MgSc3(PO3)4 (P1) / ML-r2SCAN / vibrational free energy (600 K): -20 meV/atom
IrPZn (P213) / ML-r2SCAN / vibrational free energy (600 K): -131 meV/atom
magnesium manganese zirconium oxide (Mg2MnZrO6) (R3) / ML-r2SCAN+U / vibrational free energy (600 K): -18 meV/atom
Al2GeCl8 (Cmc21) / ML-r2SCAN+rVV10 / vibrational free energy (600 K): -165 meV/atom
Li2Cu3Si3Ge2Sb5S5 (R3m) / ML-r2SCAN / vibrational free energy (600 K): -143 meV/atom
C14H8N2O4 (Pc) / ML-r2SCAN / vibrational free energy (600 K): 130 meV/atom
Ba4Ge3O10 (Cccm) / ML-r2SCAN / vibrational free energy (600 K): -85 meV/atom
calcium nickel ruthenium oxide (Ca6NiRu2O12) (C2/m) / ML-r2SCAN+U / vibrational free energy (600 K): -57 meV/atom